Surrogate-model predictions

* Ta5Ge3(110) [I4/mcm]/Pb(100) [Fm-3m] interface: estimated r²SCAN+rVV10 work of separation W_sep 2.1 J m⁻²